About these data: all values are estimated by a machine-learned model of the named method and are neither calculated nor measured. Some random noise has been added.

The neutral complex binding energy that ML-estimated HSE06 assigns to interstitial Nb adjacent to an interstitial Na atom in Ge (Fd-3m) is 0.8 eV.
The complex binding energy (sum of the two neutral formation energies minus that of the neutral pair) obtained with ML-estimated HSE06 for the Mo_i defect in the first coordination shell of Na at an interstitial site in silicon is 1.0 eV.
Here the binding energy (separated minus paired, all defects neutral) for HfO2 (Pca21) containing one N atom in place of a host O atom and Re substituting for Hf as nearest neighbours is given by ML-estimated HSE06 as 2.5 eV.
For θ-Al2O3 with the C_O substitutional defect sitting right next to Ni at an interstitial site, we find the ML-estimated HSE06 binding energy (energy released when two neutral defects form a neutral pair) to be 4.1 eV.
We consider a single Cu interstitial located at the Si(111)/VGe2 (CrSi2 type) boundary (remark: an idealized interface), for which the ML-estimated r2SCAN segregation energy (negative when the best interface site is more stable than a site inside the semiconductor) is -1.8 eV.
Turning to andalusite-type Al2SiO5(001) coated with Pt(111), with S impurities at 4.9e14 cm⁻² at the boundary (remark: not checked against measurements), the ML-estimated r2SCAN relaxed work of adhesion amounts to about 0.2 J/m2.
The ML-estimated r2SCAN result for the segregation energy (negative when the best interface site is more stable than a site inside the semiconductor) of the Zn_Si substitutional defect at the plane of contact between ErAs and Si(001) (remark: an idealized interface) is -2.0 eV.
Within ML-estimated r2SCAN+rVV10, the impurity-modified work of separation for Sn(100)/TiSi2(001) (C49 structure) with an amount of P equivalent to 0.70 ML between film and substrate (remark: this method has passed no lab check, and failed one on pairs that react) comes to about 0.6 J/m2.
Question: For Zn(0001) in contact with Ga2O3(100) (β-gallia structure) across an interface containing 12.3 atoms/nm² of N (remark: this method failed a lab check: a work of adhesion's change between two substrates), what is the interfacial work of separation (both surfaces relaxed, impurity retained by the one that binds it more strongly) in ML-estimated r2SCAN+rVV10? Answer: 0.4 J/m2.
Result for a complex of substitutional Te on the O site and B at an interstitial site at nearest-neighbour separation in α-Al2O3, ML-estimated HSE06 level, binding energy (neutral pair relative to its separate neutral parts, positive if bound): 1.62 eV.
